InxAl1−xN (x = 0.0625)/GaN interface, strained to ZnO (0001)
functional: ML-HSE06 + SOC
remark: this method failed a lab check
valence band step from the second layer to the first layer: -0.47 eV

amorphous Al0.9Ta0.1O1.6 on InGaP2
functional: ML-r²SCAN with hybrid band edges
remark: a learned potential made the glass; this method failed a lab check
conduction band offset (insulator relative to the semiconductor): 2.36 eV

CaPtO3(010) [Cmcm] grown on CuGaTe2(103) [I-42d]
functional: ML-r²SCAN+rVV10
remark: this method failed a lab check
work of interfacial separation: 1.35 J m⁻²

tetragonal Ti2Ta3Ni13Ca2 (001) (No. 115)
functional: ML-RPBE
RPBE adsorption energy of H: -0.53 eV